Surrogate-model predictions

At the ML-predicted r2SCAN level, vacancy-assisted Mn on B sites (with V_B) carrying total charge +1 in BAs (zinc-blende) shows a rate-limiting migration barrier of 3.81 eV.
At the surrogate HSE06 level, interstitially diffusing Re carrying total charge +2 in AlN (space group P63mc) (wurtzite) shows an activation energy for migration of 1.94 eV.